Calculated results with some random noise added

At the approximate HSE06 level, the Sn-on-Si substitution next to an interstitial Ni atom in diamond cubic Si (Fd-3m) (remark: Sn_Si–Ni_i(0) is lower with its parts further apart) shows an equilibrium binding energy at mid-gap of 0.43 eV. At the approximate HSE06 level, the Cu_Ga-Mg_Ga complex in zinc-blende GaAs shows a binding energy with pair and constituents neutral of -0.21 eV. According to approximate HSE06, a nearest-neighbor pair of a gallium atom occupying a silicon site and carbon at a silicon site in 4H-SiC has a binding energy at E_F = the conduction band's bottom of 0 eV. According to approximate HSE06, a complex of the N-on-O substitution and the Cl-on-O substitution at nearest-neighbour separation in β-Ga2O3 (C2/m) has an energy gain upon Cl_O(+1) + N_O(0) → Cl_O–N_O(+1) of -0.23 eV. At the approximate HSE06 level, the first-neighbour pair formed by the O vacancy and a single O vacancy in rutile GeO2 (P42/mnm) shows an association energy for v_O(0) + v_O(+2) → v_O–v_O(+2) of 1.75 eV. According to approximate HSE06, the Zn-on-In substitution directly beside Ti occupying one In site in bixbyite In2O3 (Ia-3) has a binding energy (positive if they attract) (Ti_In(+1) + Zn_In(-1) → Ti_In–Zn_In(0)) of 0.92 eV. At the approximate HSE06 level, Si occupying one Zr site with Hf on the Zr sublattice as its nearest neighbour in monoclinic ZrO2 shows a binding energy (attraction positive) for Hf_Zr(0) + Si_Zr(+1) → Hf_Zr–Si_Zr(+1) of 0.25 eV. According to approximate HSE06, Sc on Hf's site next to interstitial Li in monoclinic HfO2 has a neutral-state association energy of 4.73 eV. At the approximate HSE06 level, the nearest-neighbour configuration of the Ca_Al substitutional defect and a single N atom replacing O in α-Al2O3 shows a binding energy with the Fermi level at mid-gap of -0.92 eV. According to approximate HSE06, a complex of the O vacancy and a vacant O site in Si2N2O (Cmc21) has a E_B (neutral) of -0.16 eV. According to approximate HSE06, an O vacancy beside Sc on the Hf site in Hf0.5Zr0.5O2 in hafnia's polar orthorhombic form, with Hf and Zr in alternate (001) planes has an association energy for Sc_Hf(-1) + v_O(-2) → Sc_Hf–v_O(-3) of -0.43 eV. At the approximate HSE06 level, the F_N-V_Ga pair in wurtzite GaN shows a binding energy for E_F pinned at the conduction band's bottom of 3.34 eV. At the approximate HSE06 level, the C_Si-Sn_Si complex in α-quartz SiO2 shows a complex binding energy for total charge +1 of 0.73 eV. According to approximate HSE06, the nearest-neighbour pair of a single F atom replacing O and interstitial H in bixbyite Y2O3 has an association energy for F_O(+1) + H_i(+1) → F_O–H_i(+2) of -0.15 eV. At the approximate HSE06 level, Hf on Al's site next to interstitial N in w-AlN shows a binding energy of the complex formed via Hf_Al(+1) + N_i(+1) → Hf_Al–N_i(+2) of -1.39 eV. At the approximate HSE06 level, B on Ge's site next to a vacancy of Ge in diamond-cubic Ge shows a binding energy for B_Ge(-1) + v_Ge(-2) → B_Ge–v_Ge(-3) of -0.19 eV.